# Surrogate-model predictions for possibly hypothetical materials (not calculations)

compound, symmetry, system, functional, remark, result
Ba4LaRu3O12, C2/m, "La on Ba's site, in the growth that favours it most", ML-r²SCAN with HSE06 band edges, further charges may be stable, formation energy with the Fermi level at midgap 0.17 eV
Cd5Se4S, P3m1, As on Se's site, "an ML model of the study of a defect (r²SCAN+rVV10, against HSE06's band edges, with one trapped carrier's self-interaction removed)", further charges may be stable, mid-gap defect formation energy in the most favourable chemical-potential limit 0.95 eV